Surrogate-model predictions

P63/mmc MoTe2(0001) on Pnma SrCaGe(001) / ML-predicted r2SCAN+rVV10 / work of separation 0.6 J/m²
cubic ZrRh3 (111)/C15 NdMg2 (111) interface / ML-predicted r2SCAN+rVV10 / work of separation 3.2 J/m²
Fm-3m MgS(100) on Pm-3m SrZrO3(100) / ML-predicted r2SCAN+rVV10 / work of separation 0.9 J/m²
orthorhombic LaRh (010)/tetragonal W2B (211) interface / ML-predicted r2SCAN+rVV10 / work of separation 2.8 J/m²
orthorhombic CoB (001)/perovskite GdGaO3 (110) interface / ML-predicted r2SCAN+rVV10 (remark: this method failed a lab check: work of separation) / work of separation 2 J/m²
tetragonal Nb21S8 (100)/hexagonal Nb3S4 (11-20) interface / ML-predicted r2SCAN+rVV10 / work of separation 2.2 J/m²
rhombohedral Bi4Se3 (0001)/hexagonal VP (10-10) interface / ML-predicted r2SCAN+rVV10 / work of separation 0.7 J/m²
hexagonal LiO (10-10)/orthorhombic Ca2SnO4 (010) interface / ML-predicted r2SCAN+rVV10 / work of separation 1 J/m²
rutile IrO2 (100)/fluorite-type PtIn2 (111) interface / ML-predicted r2SCAN+rVV10 / work of separation 1.7 J/m²
P42/mnm TaO2(110) on P63/mmc Re(0001) / ML-predicted r2SCAN+rVV10 / work of separation 2.3 J/m²
CrB-type TaB (111)/tetragonal Hf3Te2 (001) interface / ML-predicted r2SCAN+rVV10 / work of separation 1.1 J/m²
P21/m ZrTe3(10-1) on I-42d CuInS2(110) / ML-predicted r2SCAN+rVV10 (remark: this method failed a lab check: work of separation) / work of separation 0.6 J/m²